# Predictions of a model fitted to DFT (not simulated directly)

When amorphous Ge83Y17 oxide is calculated with ML-r2SCAN+rVV10 (remark: a learned potential made the glass), the E is 64 GPa.